# Surrogate-model predictions

Within ML-HSE06 hybrid DFT, monoclinic K1 Nd1 O3 Se1 in C2/m is found to have an electronic contribution to the dielectric constant of 3.29. monoclinic Ag2 Ga2 Se1 Te3 in C2 was studied in ML-r²SCAN and r²SCAN+rVV10, where its electronic contribution to the dielectric constant equals 9.5. cubic Ge4 O24 Ra8 Si1 Zr3 in Pm-3m was studied in ML-PBE0, where its electronic contribution to the dielectric constant equals 4.24. Within ML-r2SCAN meta-GGA, rhombohedral S1 Se1 Sr2 in R-3m is found to have an electronic contribution to the dielectric constant of 4.50. alpha-LiFeO2-type LiInO2 was studied in ML-HSE06 hybrid DFT, where its electronic contribution to the dielectric constant equals 3.74. Within ML-r2SCAN meta-GGA, orthorhombic Al1 B1 S4 Sn1 in Pnma is found to have an electronic contribution to the dielectric constant of 6.76. Within ML-HSE06, on the structure from r²SCAN+U, monoclinic Mn1 Na1 O6 U1 Y1 in P21 is found to have an electronic contribution to the dielectric constant of 4.26. GdGaF6 in R-3 was studied in ML-HSE06 hybrid DFT, where its electronic contribution to the dielectric constant equals 2.04.